Machine-learning estimates, not calculations

compound	functional	remark	result
CuGaS$_2$(110) (I$\bar{4}$2d) with a Mg$_2$Si(110) (Fm$\bar{3}$m) overlayer	ML-predicted r2SCAN+rVV10	-	work of separation per unit area 0.99 J/m2
CoAl$_2$O$_4$(111) (Fd$\bar{3}$m) with a Hf(0001) (P6$_3$/mmc) overlayer	ML-predicted r2SCAN+rVV10	this method failed a lab check: work of separation	work of separation per unit area 2.68 J/m2
Sr$_2$ZnN$_2$(001) (I4/mmm) with a ZnSiAs$_2$(100) (I$\bar{4}$2d) overlayer	ML-predicted r2SCAN+rVV10	-	work of separation per unit area 0.57 J/m2
Re(0001) on WSi-ended W5Si3(110) (W5Si3 structure)	ML-predicted r2SCAN+rVV10	this method has passed no lab check, and failed one on pairs that react	interface separation energy 5.04 J/m2
YNiBi(110) (F$\bar{4}$3m) with a Sr$_2$Nb$_2$O$_7$(010) (Cmc2$_1$) overlayer	ML-predicted r2SCAN+rVV10	-	work of separation per unit area 0.99 J/m2
Th(100) (Fm$\bar{3}$m) with a Cd(10$\bar{1}$1) (P6$_3$/mmc) overlayer	ML-predicted r2SCAN+rVV10	-	work of separation per unit area 2.06 J/m2
C2/c NdNbO4(010) on F-43m ZnS(110)	ML-predicted r2SCAN+rVV10	-	work of separation per unit area 0.57 J/m2
GeO$_2$(110) (P4$_2$/mnm) with a Ba$_2$ZnBi$_2$(110) (Ibam) overlayer	ML-predicted r2SCAN+rVV10	-	work of separation per unit area 1.08 J/m2
HfSe$_2$(0001) (P$\bar{3}$m1) with a Ta$_5$B$_6$(010) (Cmmm) overlayer	ML-predicted r2SCAN+rVV10	this method failed a lab check: work of separation	work of separation per unit area 0.64 J/m2
CuAu$_3$(111) (Pm$\bar{3}$m) with a Cu$_2$SnTe$_3$(121) (Imm2) overlayer	ML-predicted r2SCAN+rVV10	-	work of separation per unit area 1.23 J/m2
Fm-3m VH2(110) on P63/mmc AuSn(10-11)	ML-predicted r2SCAN+rVV10	-	work of separation per unit area 1.77 J/m2
P-6m2 NbN(10-10) on P-6m2 MoP(10-10)	ML-predicted r2SCAN+rVV10	-	work of separation per unit area 1.05 J/m2
4H SiC(10$\bar{1}$0) with a Ti$_2$AlC(0001) (P6$_3$/mmc) overlayer	ML-predicted r2SCAN+rVV10	this method failed a lab check: work of separation	work of separation per unit area 4.63 J/m2